ML-r²SCAN predicts that the Al2O3–largely disordered TiZr interface, with 2 O/nm² at the interface (remark: a learned potential made the glass; this method failed a lab check) has an effective work function of 3.58 eV.
ML-r²SCAN predicts that the Al2O3–crystalline NbZr interface, with 2 O/nm² at the interface (remark: a learned potential made the glass; this method failed a lab check) has an effective work function of 3.71 eV.
ML-r²SCAN predicts that largely disordered Ca3Ni on amorphous HfO2 with 7 O/nm² between them (remark: a learned potential made the glass; this method failed a lab check) has an effective work function of 3.37 eV.
ML-r²SCAN gives VTa on amorphous ZrO2 (remark: a learned potential made the glass; this method failed a lab check) an effective work function of 3.90 eV.
ML-r²SCAN gives the ZrO2–largely disordered Tc3Pt interface (remark: a learned potential made the glass; this method failed a lab check) an effective work function of 4.42 eV.
ML-r²SCAN predicts that the Al2O3–largely disordered HfLu interface (remark: a learned potential made the glass; this method failed a lab check) has an effective work function of 3.35 eV.
ML-r²SCAN predicts that the HfO2–crystalline Nb3AlN4 interface, with 4.5 O/nm² at the interface (remark: a learned potential made the glass; this method failed a lab check) has an effective work function of 4.46 eV.
ML-r²SCAN predicts that the HfSiO4–crystalline W3Ta interface (remark: a learned potential made the glass; this method failed a lab check) has an effective work function of 4.28 eV.